Q: What does ML-r²SCAN give for Fe1 Mo3 in P21, no. 4 (remark: without LO-TO splitting)?
A: The top zone-centre optical mode is 304 cm⁻¹.

Q: What does ML-r²SCAN give for Ba1 Cu1 La1 S5 Ti1 in P-42m, no. 111 (remark: without LO-TO splitting)?
A: The top zone-centre optical mode is 408 cm⁻¹.

Task: estimate the ML-r²SCAN result for K2 Mg1 S2 in P-3m1, no. 164 (remark: without LO-TO splitting).
Answer: top zone-centre optical mode 332 cm⁻¹

Q: What does ML-r²SCAN give for N1 P1 Zr3 in Cmcm, no. 63 (remark: without LO-TO splitting)?
A: The top zone-centre optical mode is 520 cm⁻¹.

Q: What does ML-r²SCAN give for ZrFeRhIn in F-43m (remark: without LO-TO splitting)?
A: The top zone-centre optical mode is 209 cm⁻¹.

Q: What does ML-r²SCAN give for Au2 Cr2 Pd1 Rh1 Te7 in P4mm, no. 99 (remark: without LO-TO splitting)?
A: The top zone-centre optical mode is 226 cm⁻¹.

Q: What does ML-r2SCAN+rVV10 give for Ag2 Mg1 S4 Sn1 in I-42m, no. 121 (remark: without LO-TO splitting)?
A: The top zone-centre optical mode is 365 cm⁻¹.

Task: estimate the ML-r2SCAN+U result for O4 V1 Zr1 in I41md, no. 109 (remark: without LO-TO splitting).
Answer: top zone-centre optical mode 790 cm⁻¹

Q: What does ML-r²SCAN give for SrGeRuO5 in C2/c (remark: without LO-TO splitting)?
A: The top zone-centre optical mode is 822 cm⁻¹.

Task: estimate the ML-r2SCANh result for CdV2O6 in C2/m (remark: without LO-TO splitting).
Answer: top zone-centre optical mode 960 cm⁻¹

Task: estimate the ML-r2SCAN+rVV10 result for ordered Sn0.75Ge0.25Se in R3m, no. 160 (remark: without LO-TO splitting).
Answer: top zone-centre optical mode 174 cm⁻¹

Q: What does ML-r²SCAN give for Ge1 Mo1 Ni2 Ta2 in I-42d, no. 122 (remark: without LO-TO splitting)?
A: The top zone-centre optical mode is 303 cm⁻¹.

Task: estimate the ML-r²SCAN result for Ba24Sr11GaO36 in Pm (remark: without LO-TO splitting).
Answer: top zone-centre optical mode 482 cm⁻¹

Task: estimate the ML-r2SCAN+rVV10 result for Rb2SiS3 in P-1 (remark: without LO-TO splitting).
Answer: top zone-centre optical mode 600 cm⁻¹

Task: estimate the ML-PBE0 result for Ba3 O7 Ti2 in I4/mmm, no. 139 (remark: without LO-TO splitting).
Answer: top zone-centre optical mode 610 cm⁻¹

Task: estimate the ML-r²SCAN result for Ba3 O9 Ti1 Zr2 in P-3m1, no. 164 (remark: without LO-TO splitting).
Answer: top zone-centre optical mode 784 cm⁻¹

Q: What does ML-r²SCAN give for Ca2Pd(SeO4)2·2H2O in P-1, no. 2 (remark: without LO-TO splitting)?
A: The top zone-centre optical mode is 3641 cm⁻¹.

Task: estimate the ML-r²SCAN result for Mg3Cd3Mo2O12 in P-1 (remark: without LO-TO splitting).
Answer: top zone-centre optical mode 854 cm⁻¹

Q: What does ML-PBE0 give for Cs2 Er1 Ga1 O4 in I-4, no. 82 (remark: without LO-TO splitting)?
A: The top zone-centre optical mode is 731 cm⁻¹.

Task: estimate the ML-r2SCAN+U result for Fe1 O6 P2 in C2/m, no. 12 (remark: without LO-TO splitting).
Answer: top zone-centre optical mode 1234 cm⁻¹

Task: estimate the ML-r2SCAN+rVV10 result for SrLaAsTe in R3m (remark: without LO-TO splitting).
Answer: top zone-centre optical mode 165 cm⁻¹

Task: estimate the ML-r2SCAN+rVV10 result for Se8 Sr6 Zr1 in Fm-3m, no. 225 (remark: without LO-TO splitting).
Answer: top zone-centre optical mode 204 cm⁻¹

Q: What does ML-r²SCAN give for Au3 Ti1 in Cmmm, no. 65 (remark: without LO-TO splitting)?
A: The top zone-centre optical mode is 201 cm⁻¹.

Task: estimate the ML-r2SCAN+U result for V2O3F3 in P1 (remark: without LO-TO splitting).
Answer: top zone-centre optical mode 982 cm⁻¹